formula	functional	interface energy [J/m²]
film of NiGe on InAlAs₂(110)	ML-r2SCAN	1.04
VIr3 on InGaP2(001)	ML-r2SCAN	0.78